Predictions of a model fitted to DFT for real and hypothetical materials (not calculations)

Formula & Space group & Case & Functional & Remark & Result \\
\hline
Ac2BiNiO6 & P21/c, No. 14 & - & ML-r2SCAN+U & without LO-TO splitting & ω_max(Γ) 534 1/cm \\
Sr2CePtO6 (110) surface & Fm-3m, No. 225 & from the bulk band edges & ML-HSE06 & - & ionization energy 6.55 eV \\
RbNaBeTe2 & Cmme, No. 67 & - & ML-r2SCAN+rVV10 & - & elastic shear modulus 11.2 GPa \\
β-Al1.5Ga0.5O3/β-Al1.25Ga0.75O3 on β-Ga2O3(010) & - & - & an ML model of a dielectric-dependent hybrid + spin-orbit coupling & this method failed a lab check & conduction band step from β-Al1.5Ga0.5O3 to β-Al1.25Ga0.75O3 -0.17 eV \\
LiGa5Pt4 & Cmmm, No. 65 & - & ML-r²SCAN & - & K0 142 GPa \\
U2Ta2BiC5 (510) surface & C2221, No. 20 & - & ML-LDA & - & γ_surf 1.74 J/m² \\
amorphous Al2O3-Lu2O3-SiO2 (32.7 mol% Lu2O3 and 13.1 mol% SiO2, balance Al2O3) & - & - & ML-r2SCAN with HSE06's shift & a learned potential made the glass; this method failed a lab check & predicted optical band gap (Tauc) 5.64 eV \\
amorphous MgO-CaO-SiO2 (41 mol% CaO and 16 mol% SiO2, balance MgO) & - & - & ML-r2SCAN+rVV10 & a learned potential made the glass & mass density ρm 2.91 g/cm³ \\
AgCuCdSiS4 & I-4 & Li on Cd's site, in the growth that favours it most & ML-r2SCAN with HSE06 band edges & further charges may be stable & E_form (EF at midgap) -0.02 eV \\
ZrTi2Sn3BiO13 & C2/c & - & ML-r2SCAN+U & - & CBM effective mass 1.46 mₑ \\
MgV2O6(001) with an IrGe4(10-11) overlayer & - & - & ML-r2SCAN+rVV10 with HSE06 band edges & this method failed a lab check & Schottky barrier height for electrons 0.63 eV \\
Ir(001) on OsB2(110) (ruthenium diboride structure) & - & - & ML-r2SCAN+rVV10 & this method failed a lab check & work of separation W_sep 5.06 J/m² \\